{"formula": "ZnCeCa2S5", "sg": "Cmc2_1", "xc": "ML-r2SCAN + spin-orbit coupling", "r2SCAN gap with the coupling [eV]": 0.85}
{"formula": "CsMo3Sb3Cl4", "sg": "P-31c", "xc": "ML-r2SCAN + spin-orbit coupling", "r2SCAN gap with the coupling [eV]": 0.76}
{"formula": "SnHg2S2", "sg": "Cm", "xc": "ML-r2SCAN + spin-orbit coupling", "r2SCAN gap with the coupling [eV]": 0.67}
{"formula": "ScBa2SbO6", "sg": "P2_1", "xc": "ML-r2SCAN + spin-orbit coupling", "r2SCAN gap with the coupling [eV]": 4.22}